Source of all values: a machine-learned model estimating the named method's output, not calculations or measurements. Some random noise has been added.

According to ML-predicted HSE06 hybrid DFT, the binding energy (neutral defects, energy released on pairing) for the (P(Ge) + Oᵢ) complex in rutile GeO₂ equals about 2.1 eV.
ML-predicted HSE06 hybrid DFT predicts the binding energy of the complex (isolated defects minus complex) for neutral defects for the F(N)–Si(N) complex in h-BN (P6₃/mmc, No. 194) to be 4.45 eV.
Within ML-predicted r2SCAN meta-GGA, the work of separation for an overlayer of Ru(0001) on TiO2(110) (rutile type) with an amount of C equivalent to 1/2 ML at the buried interface (remark: not checked against measurements) comes to 0.9 J/m2.
Our ML-predicted r2SCAN meta-GGA estimate of the minimum segregation energy (interface minus semiconductor interior, at the most favourable site) for substitutional N on the Si site at the plane of contact between Zr5Ge3 (Mn5Si3 type) and SiGe(100) (remark: an idealized interface) is -4.85 eV.
ML-predicted r2SCAN meta-GGA puts the interface segregation energy (lowest-energy interface site minus semiconductor bulk site) for an interface between TiAl2 and Si(100) containing substitutional Ga (remark: an idealized interface) at -1.4 eV.
Going by ML-predicted r2SCAN meta-GGA, the interfacial segregation energy for N occupying one Si site at the plane of contact between ErBi (relaxed from COD 1539423) and Si(111) (remark: an idealized interface) should be -2.3 eV.
With the ML-predicted r2SCAN meta-GGA functional, the interfacial segregation energy (energy at the preferred interface site, taking the semiconductor interior as zero) for Zr at an interstitial site at the interface of RhIn (relaxed from COD 1539275) on Si(100) (remark: an idealized interface) works out to about -2.6 eV.
For the F-Mn pair (F_O–Mn_Si) in zircon (ZrSiO4), ML-predicted HSE06 hybrid DFT gives the E_b (positive if bound) for neutral pair from neutral constituents as about 4.7 eV.
The ML-predicted r2SCAN+rVV10 prediction for the relaxed work of separation (cost per unit area of detaching the film, with the impurity on the more favourable face) of an overlayer of Zn(0001) on V-terminated A15-type V3Si(111) with B at 4.0 atoms per nm² at the buried interface (remark: this method has passed no lab check, and failed one on pairs that react) is 3.1 J/m2.
